# Estimates from a network trained on simulations for possibly hypothetical materials (not first-principles results)

We ran ML-r2SCAN+U on the (010) surface of NiMnGd2O6 (space group P21/c) (from the bulk band edges) and found that its IP is 6.12 eV.
When the (100) surface of Rb6CaMgH10 (space group I4/mcm, #140) (from the bulk band edges) is calculated with ML-DFT-HSE06, the IP is 3.99 eV.
We ran ML-r2SCAN+rVV10 on the (100) surface of TaTeBr9 (space group P21/m, #11) (from the bulk band edges) and found that its IP is 7.06 eV.
When the (13-1) surface of lithium metathioborate (space group C2/c, #15) (from the bulk band edges) is calculated with ML-r2SCAN+rVV10, the IP is 5.95 eV.
We ran ML-DFT-r2SCAN on the (201) surface of CuNiO2 (space group Cmme, #67) (from the bulk band edges) and found that its IP is 4.75 eV.
When the (100) surface of Ni2In2O7 (space group Fd-3m, #227) (from the bulk band edges) is calculated with ML-r2SCAN+U, the IP is 7.11 eV.
When the (112) surface of BaO (space group P4/nmm) (from the bulk band edges) is calculated with ML-DFT-HSE06, the IP is 3.55 eV.
When the (10-1) surface of K2SrCdF6 (space group P21/c, #14) (from the bulk band edges) is calculated with ML-DFT-r2SCAN, the IP is 7.47 eV.
When the (001) surface of KTlRe2O8 (space group P1, #1) (from the bulk band edges) is calculated with ML-DFT-HSE06, the IP is 7.87 eV.
When the (102) surface of Ca2MnAl2Si3O12(OH) (space group P21/m, #11) (from the bulk band edges) is calculated with ML-r2SCAN+U, the IP is 6.07 eV.
When the (010) surface of CuMgAlS3 (space group Cm, #8) (from the bulk band edges) is calculated with ML-DFT-HSE06, the IP is 5.76 eV.
When the (110) surface of TiV4PtO13 (space group C2/m, #12) (from the bulk band edges) is calculated with ML-DFT-HSE06, the IP is 7.96 eV.